A fitted model's guesses for real and hypothetical materials (not simulated directly).

ML-r2SCAN meta-GGA run on SnN2O6 (C2/c) finished: speed of sound (transverse waves) = 1.76 km s⁻¹
ML-r2SCAN meta-GGA run on monoclinic Ag5Au4Mg (C2/m) finished: reflectivity (550 nm) = 84.3 %